Learned estimates of DFT results for possibly hypothetical materials (not first-principles results)

ML-r²SCAN with HSE06 band edges run on La₂NiSnS₆ (C2/m, no. 12), point defect v_Ni, in the growth that favours it most (remark: further charges may be stable) finished: defect formation enthalpy with the Fermi energy at midgap = 1.13 eV
an ML model of the study of a defect (r²SCAN, against HSE06's band edges) run on RbTl₂I₃ (P3̄m1, no. 164), point defect Te_I (remark: further charges may be stable) finished: formation energy of the defect with the Fermi level at mid-gap, under growth conditions that favour it = 0.37 eV
ML-r²SCAN with HSE06 band edges run on Sr₃Al₃SbSi₂O₁₄ (P321, no. 150), point defect As_Sb, in the growth that favours it most (remark: further charges may be stable) finished: defect formation enthalpy with the Fermi energy at midgap = 0.07 eV
ML-r²SCAN with HSE06 band edges run on ScN (Fm3̄m, no. 225), point defect Zr_Sc, in the growth that favours it most (remark: further charges may be stable) finished: defect formation enthalpy with the Fermi energy at midgap = -0.81 eV
an ML model of the study of a defect (r²SCAN, against HSE06's band edges, with one trapped carrier's self-interaction removed) run on Ag₂HgSiSe₄ (Pmn2₁, no. 31), point defect Sr_Ag (remark: further charges may be stable) finished: formation energy of the defect with the Fermi level at mid-gap, under growth conditions that favour it = 0.87 eV
an ML model of the study of a defect (r²SCAN, against HSE06's band edges) run on TiSe₂ (C2/m, no. 12), point defect Seᵢ (remark: further charges may be stable) finished: formation energy of the defect with the Fermi level at mid-gap, under growth conditions that favour it = 1.49 eV
an ML model of the study of a defect (r²SCAN, against HSE06's band edges, with one trapped carrier's self-interaction removed) run on MgF₂ (Pa3̄, no. 205), point defect Lu_Mg (remark: further charges may be stable) finished: formation energy of the defect with the Fermi level at mid-gap, under growth conditions that favour it = -1.42 eV
ML-r²SCAN with HSE06 band edges run on Zn₂InPS₂ (Pca2₁, no. 29), point defect Pb_In, in the growth that favours it most (remark: further charges may be stable) finished: defect formation enthalpy with the Fermi energy at midgap = 1.06 eV
ML-r²SCAN with HSE06 band edges run on HgZnS₂ (P4̄m2, no. 115), point defect C_S, in the growth that favours it most (remark: further charges may be stable) finished: defect formation enthalpy with the Fermi energy at midgap = 4.90 eV
ML-r²SCAN with HSE06 band edges run on Y3Ag3SnS8 (R-3m), interstitial S, in the growth that favours it most (remark: further charges may be stable) finished: defect formation enthalpy with the Fermi energy at midgap = 1.18 eV
an ML model of the study of a defect (r²SCAN+rVV10, against HSE06's band edges) run on AgCuInGaS₄ (I4̄, no. 82), point defect As_S (remark: further charges may be stable) finished: formation energy of the defect with the Fermi level at mid-gap, under growth conditions that favour it = 1.01 eV
ML-r²SCAN with HSE06 band edges run on Li₇CuTe₂O₁₀ (P1̄, no. 2), point defect Li_Cu, in the growth that favours it most (remark: further charges may be stable) finished: defect formation enthalpy with the Fermi energy at midgap = -0.06 eV